A fitted model's guesses for materials that may not exist (not first-principles results):

TbNiAu (space group P-62m, no. 189)
functional: ML-r2SCAN
resistivity ρ at 300 K: 31.5 μΩ cm